Estimated by a model fitted to DFT

At the surrogate HSE level, the zirconium-manganese pair (Zr_Hf–Mn_i) in monoclinic HfO2 shows an Eb for neutral pair from neutral constituents (positive = bound) of 0.08 eV.
According to ML-estimated HSE, the cobalt-nitrogen pair (Co_Si–N_C) in zinc-blende SiC has an Eb for Fermi energy at mid-gap (positive = bound) of 0.91 eV.
At the estimated HSE level, Ag on Ga's site next to Lu on Ga's site in β-Ga2O3 in C2/m shows an Eb for (Ag_Ga–Lu_Ga)[-2] from Ag_Ga[-2] + Lu_Ga[0] (positive = bound) of 0.12 eV.
At the ML-predicted HSE level, the oxygen-scandium pair (O_Zr–Sc_Hf) in ordered Hf0.5Zr0.5O2 in No. 7 (an ordered alloy) shows an Eb for (O_Zr–Sc_Hf)[-2] from O_Zr[-1] + Sc_Hf[-1] (positive = bound) of 0.22 eV.